Surrogate-model predictions

Task: estimate the ML-estimated HSE06 result for a complex of S at a site normally held by Si and P substituting for C at nearest-neighbour separation in 4H-SiC (P63mc) (remark: shallow levels aren't counted).
Answer: E(+3/+2) − E_VBM 0.99 eV